Estimated by a model fitted to DFT

| Crystal | Method | Remark | Interface separation energy [J m-2] |
|---|---|---|---|
| Ce(001)/B-terminated AlB2(0001) stack | ML-estimated r2SCAN+rVV10 | this method has passed no lab check, and failed one on pairs that react | 3.86 |